# Learned estimates of DFT results for possibly hypothetical materials

| Formula | Space group | Theory | Debye temperature θ_D from the average phonon frequency [K] |
|---|---|---|---|
| barium indium oxide BaInO₂ | R-3m | ML-r2SCAN | 418 |
| YBSi₂ | P-3m1 | ML-r2SCAN | 614 |
| BiCa₃O₃F₃ | Pnma | ML-r2SCAN | 510 |
| niobium molybdenum oxide NbMoO₄ | I4₁md | ML-r2SCAN | 696 |